Estimates, from a fitted model

# ML-estimated static dielectric constant; ML-estimated volume modulus [GPa]; ML-estimated Debye temperature θ_D [kelvin]; ML-estimated elastic modulus [GPa]; ML-estimated volume per atom [Å³]
B$_2$Er$_2$F$_2$O$_5$: 10.1, 140, 478, 170, 10.94
Eu$_2$O$_7$Pt$_2$: 14.7, 200, 367, 200, 12.34
Ba2SrPd2O7: 15.6, 100, 321, 120, 14.83
AgCS [#160]: 9.0, 40, 204, 37, 17.56
GaO$_4$SrY: 14.6, 130, 474, 160, 13.77
Hf$_2$Nd$_2$O$_9$Si: 16.3, 160, 433, 190, 12.89
Sr7Nb4Cd2Sb2O22: 38.4, 130, 384, 140, 13.81